To the reader: each result here is what a machine-learned model estimates the named functional would give, not a calculation or measurement. Some random noise has been added.

Q: What is the ML-estimated hybrid DFT (HSE06) binding energy (positive if they attract) (between neutral defects) for As on B's site next to Zn on B's site in BN (F-43m)? A: 4.7 eV.
If you need the pair binding energy (positive = bound) for neutral defects for the W–C complex (W_i–C_In) in zinc-blende InP (F-43m), ML-estimated hybrid DFT (HSE06) gives 3.7 eV.
The ML-estimated hybrid DFT (HSE06) functional places the binding energy (positive if they attract) (between neutral defects) for interstitial Mo next to interstitial O in rutile SnO2 (P42/mnm) at 3.3 eV.
For the binding energy (positive if they attract) (between neutral defects) for As on O's site next to interstitial B in rutile SnO2 (P42/mnm), the ML-estimated hybrid DFT (HSE06) value is about 1.8 eV.
For a vacancy of O next to Mn on Hf's site in HfO2 (Pca21), we find the ML-estimated hybrid DFT (HSE06) binding energy (positive if they attract) (between neutral defects) to be 3.96 eV.
Next is La on Si's site next to Se on C's site in 3C-SiC (F-43m), where ML-estimated hybrid DFT (HSE06) puts the pairing energy for neutral pair from neutral constituents (> 0 is attractive) at 1.9 eV.
Estimated association energy (> 0 is attractive) for neutral pair from neutral constituents for the Bi_O–Ru_i center in monoclinic HfO2 (ML-estimated hybrid DFT (HSE06)): about 3.4 eV.
For the E$_{bind}$ for neutral defects (energy released on pairing) of H on N's site next to interstitial Na in wurtzite GaN (P63mc), ML-estimated hybrid DFT (HSE06) yields 2.7 eV.
System: the F–Li complex (F_O–Li_i) in B4 ZnO; functional: ML-estimated hybrid DFT (HSE06); binding energy (positive if they attract) (between neutral defects): 0.5 eV.
[ML-estimated hybrid DFT (HSE06)] The binding energy of the complex (> 0 is attractive) for neutral defects for a Ga vacancy next to an O interstitial defect (V<sub>Ga</sub>–O<sub>i</sub>) in zincblende AsGa (F-43m, #216) is 1.1 eV.
With ML-estimated hybrid DFT (HSE06), the binding energy Eb (positive means attraction) for neutral pair from neutral constituents for a pair made of cobalt incorporated on the zinc sublattice and hafnium incorporated on the zinc sublattice in ZnTe (zinc telluride) (F-43m) is 0.8 eV.
With ML-estimated hybrid DFT (HSE06), the E_bind (energy cost of separating the pair) for neutral defects for a complex of N at an interstitial site and Co incorporated on the Zn sublattice in zinc-blende ZnSe (F-43m) is 3.4 eV.
For the Sb–Ta complex (SbO–TaN) in sinoite (N2OSi2), the Eb for neutral defects (energy released on pairing) at the ML-estimated hybrid DFT (HSE06) level of theory is 1.2 eV.
In the case of Be on Ga's site next to Ca on Ga's site in zinc-blende GaSb (F-43m), the E_bind (neutral defects, isolated defects minus complex) from ML-estimated hybrid DFT (HSE06) is 0.3 eV.
As for a single Ta atom replacing Mo and one Si atom in place of a host Se atom side by side in 1L-MoSe₂ (remark: all defects neutral), the defect-defect binding energy with ML-estimated hybrid DFT (HSE06) comes out at 0.48 eV.
Note that the ML-estimated hybrid DFT (HSE06) binding energy (positive = bound) for neutral defects for the zinc-carbon pair (Zn_i–C_Ga) in cubic gallium monoarsenide is 1.4 eV.
